Neural-network predictions for materials that may not exist

When amorphous tellurium zinc zirconium oxide (Zn/(Te+Zn+Zr) = 0.34, Zr/(Te+Zn+Zr) = 0.07) is calculated with ML-r2SCAN+rVV10 (remark: a learned potential made the glass), the formation energy is -1.4 eV/atom.
When Ag(111) on NaTaO3(001) is calculated with ML-r2SCAN+rVV10 (remark: this method failed a lab check), the work of separation is 0.6 J/m².
We ran ML-DFT (r2SCAN) on an Ir3Cr electrode on a-SiO2 (remark: a learned potential made the glass) and found that its unrelaxed work of separation is 0.9 J/m².
When a-Te-Zr-Si (26 at.% Zr and 13 at.% Si, balance Te) is calculated with ML-DFT (r2SCAN) (remark: a learned potential made the glass), the static dielectric constant is 18.
When Y2Au on N-terminated diamond(001) is calculated with ML-DFT (r2SCAN), the interface energy is 1.0 J/m².
We ran ML-DFT (r2SCAN) on the Ho–Rh antisite pair in HoRh2Si2 [I4/mmm, no. 139] (charge: 0) and found that its energy to exchange two nearby atoms is 4.8 eV.
We ran ML-r2SCAN+rVV10 on a neutral Rb vacancy in RbAtCl4 [I4/mcm] (Rb-rich) and found that its formation energy is 5.5 eV.
When Sr2Au2In [Immm] is calculated with ML-DFT (r2SCAN), the predicted band gap is 0.0 eV.
We ran ML-DFT (r2SCAN) on a neutral Al vacancy in Ho2AlSe [Cmcm, no. 63] (under aluminum-rich conditions) and found that its formation energy is 2.2 eV.
We ran ML-r2SCAN+rVV10 with HSE06 band edges on Os(0001) on KTaO3(110) and found that its electron barrier is 0.0 eV.
When Cu4ZrSe4 [R-3c, no. 167] is calculated with ML-r2SCAN+rVV10, the mean electron effective mass is 0.9 electron masses.
When the KCON5 (1 1 -3) surface [P2_1/c, no. 14] (from the bulk band edges) is calculated with ML-DFT (r2SCAN), the ionization potential is 6.0 eV.
When a-SiAlON (30 at.% Si, 11.1 at.% Al, 23.6 at.% O and 35.4 at.% N) is calculated with ML-DFT (r2SCAN) (remark: a learned potential made the glass), the static dielectric constant is 8.
When the Hf4Co7Ge (01-12) surface [P-3m1, no. 164] is calculated with ML-DFT (r2SCAN), the work function is 4.1 eV.
When TlAsO2 [Pca2_1, no. 29] is calculated with ML-DFT (r2SCAN), the bulk modulus is 16 GPa.
When Fe substituting for Ga in ZnGa2S4 (zinc thiogallate) [I-4, no. 82] is calculated with ML-r2SCAN with HSE06 band edges (remark: further charges may be stable), the transition level above valence band (0/-1) is 2.0 eV.
We ran ML-DFT (r2SCAN) on Li6SrO4 [F-43m] and found that its mean lattice thermal conductivity with one isotope of each element at 300 K by the Boltzmann equation in r2SCAN is 4 W/(m K).
We ran ML-r2SCAN+rVV10 on amorphous zirconium strontium hafnium oxide (Sr/(Zr+Sr+Hf) = 0.16, Hf/(Zr+Sr+Hf) = 0.09) (remark: a learned potential made the glass) and found that its formation energy is -3.6 eV/atom.
When Be12GeB6 [P1] is calculated with ML-DFT (r2SCAN), the shear modulus is 152 GPa.
We ran ML-r2SCAN0 on Sr3NbCuF13 [P21/m] and found that its static dielectric constant is 9.
We ran ML-r2SCAN+rVV10 with HSE06 band edges on PdTe2/ML SnS2 (remark: this method failed a lab check) and found that its electron barrier is 0.3 eV.
When TiGeO4 [F-43m, no. 216] is calculated with ML-DFT (r2SCAN), the electronic permittivity by r2SCAN is 2.5.
We ran ML-r2SCAN with hybrid band edges on 4H-SiC covered by a-Y0.6Gd0.4O1.09N0.27 (remark: a learned potential made the glass; this method failed a lab check) and found that its electron barrier is -0.2 eV.
We ran ML-r2SCAN+rVV10 on Sb(0001) on Pt-terminated PtCoO2(0001) (remark: this method failed a lab check) and found that its work of separation is 3.1 J/m².
When the BaLiFe2AsPt3 (0 0 1) surface [Cmmm, no. 65] is calculated with ML-r2SCAN+rVV10, the work function is 2.2 eV.
We ran ML-DD-RSH-CAM on Hf on Al's site in AlN [Fm-3m] (remark: further charges may be stable) and found that its transition level above valence band (0/-1) is 6.2 eV.
When the GaAs/Al0.625Ga0.375As heterojunction, (110) orientation, at the in-plane lattice constant of GaAs is calculated with ML-HSE06 + SOC (remark: this method failed a lab check), the electron barrier from the first layer into the second is 0.3 eV.
We ran ML-DFT (r2SCAN) on vanadium dissolved at low concentration in fcc gold and found that its heat of solution from its element is -0.3 eV.
When the (31-1) surface of Lu4Bi3O [C2/m] is calculated with ML-DFT (r2SCAN), the surface energy is 0.5 J/m².
We ran ML-DFT (r2SCAN) on La5ScSiIr5Pt [P-62m, no. 189] and found that its plasma frequency is 2.6 eV.
We ran ML-DFT (r2SCAN) on Y5Si3 on a GaN(000-1) substrate and found that its interface energy is 0.3 J/m².
When Sr2GdBiO6 [Pm, no. 6] (at T = 300 K) is calculated with ML-DFT (r2SCAN), the isotopically pure lattice thermal conductivity is 2.4 W/(m K).